compound  symmetry  theory  estimated electronic band gap [eV]
Li2BaPbO4  I-42m  ML-DFT (r2SCAN)  2.19